Estimates, from a fitted model

# ML-estimated volume per atom [Å³]; ML-estimated polycrystalline shear modulus [GPa]; ML-estimated Debye temperature θ_D [K]
Mg0.3Co0.7FeBO4: 9.65 71 600
RbBiNCl3O3 (P21/c): 21.7 8.1 160
HfSnIr: 18.83 67 250
AgDyTe2: 29.1 21.7 180
H5V6Cl2OF: 10.74 43.2 440
Y3NiB7: 11.47 130 700
Li12ScP5O20: 10.33 41.3 630
Na2Co2Bi2O7: 13.34 32.5 290
Co0.9Rh0.1Ge: 13.10 83 410
S7.99Se0.01O23: 13.84 8.0 250
CuMg2(AsO4)2: 11.76 47.0 480
Y2Be2SiS7: 19.16 36.3 390
Na7Sc3Te8: 29.7 15.0 190
YSb4H4NO8F8: 13.09 17.4 270
Cs2AsHO4: 19.32 10.2 190
SiTeH9C3SeF5: 12.54 5.1 200